According to ML-DFT (r2SCAN), Hf6Nb4Ge11 [I4/mmm, No. 139] has a mean atomic volume of 18 Å³ per atom. According to ML-DFT (r2SCAN), W3Cr [P-1, No. 2] has a mean atomic volume of 15 Å³ per atom. At the ML-DFT (r2SCAN) level, Se2MgHf4 [Cmmm, No. 65] shows a mean atomic volume of 22 Å³ per atom. At the ML-DFT (r2SCAN) level, AgCd3SbS6 [Cc, No. 9] shows a mean atomic volume of 25 Å³ per atom.